| crystal | space group | case | method | remark | result |
|---|---|---|---|---|---|
| amorphous Si-Sr-B-O-N (cation ratio Si:Sr:B = 72:21:7, N/(N+O) = 0.23) | - | - | ML-r2SCAN with HSE06's shift | a learned potential made the glass; this method failed a lab check | estimated band gap energy by the Tauc method 5.5 eV |
| Ir3Ru on amorphous HfO2 | - | - | ML-r2SCAN | a learned potential made the glass; this method failed a lab check | effective work function of the metal on the dielectric 4.7 eV |
| NaCuZrS3 (sodium copper zirconium sulfide) | Cmcm | vanadium at the zirconium position | ML-r2SCAN with HSE06 band edges | further charges may be stable | transition level ε(0/+) measured from the VBM 0.2 eV |
| La4Sm2Bi2Sb2O19 | P321 | - | ML-r2SCAN | - | hole mass 5 m0 |
| SrZn3FeO8 (strontium zinc iron oxide) | P-6c2 | - | ML-r2SCAN+U | without LO-TO splitting | ω_max(Γ) 787 cm^-1 |
| Mg4As3P9Se18S6 | P-1 | temp. 300 K | ML-r2SCAN+rVV10 | - | isotopically pure lattice thermal conductivity 1.1 W/(m K) |
| amorphous Y–Zr–Co (62 at.% Y, 21 at.% Zr and 17 at.% Co) | - | - | ML-r2SCAN | a learned potential made the glass; the modulus is about 15% above a fully relaxed glass's | elastic modulus 44 GPa |
| HfC(100)/Sb4Ge3O12(110) [I-43d] | - | - | ML-r2SCAN+rVV10 | this method failed a lab check | ideal work of separation 1.2 J/m^2 |
| Fr2Se3SO6 | F-43m | - | ML-r2SCAN+rVV10 | - | hole mass 4 m0 |
| amorphous Si-Ta-O-N (cation ratio Si:Ta = 66:34, N/(N+O) = 0.18) | - | - | ML-r2SCAN | a learned potential made the glass | estimated band gap (tail states included) 2.7 eV |
| Hg4Se3S | R3m | - | ML-r2SCAN | - | estimated band gap 0.0 eV |
| amorphous Bi46Si20Se19W15 oxide | - | - | ML-r2SCAN+rVV10 | a learned potential made the glass | formation energy E_f -1.8 eV/atom |
| junction between AlSb0.9375As0.0625 and Ga0.6875Al0.3125Sb on a (001) Ge substrate | - | - | ML-HSE06 + SOC | this method failed a lab check | Ec(Al0.3125Ga0.6875Sb) - Ec(AlAs0.0625Sb0.9375) 0.2 eV |
| Sc2GeTe4 | Fd-3m | - | ML-r2SCAN | - | ε∞ (r2SCAN) 16 |
| Ca2Fe3O3Se2 | Pbam | (0 1 0) face, from the bulk band edges | ML-HSE06 | - | ionisation energy 4.7 eV |
| Y2Cu3Si (yttrium copper silicide) | R-3m | (01-15) face | an ML model of the study of adsorption in HSE06+D4 (starting from r2SCAN's structures) | - | HSE06+D4 adsorption energy of chlorine -2.9 eV |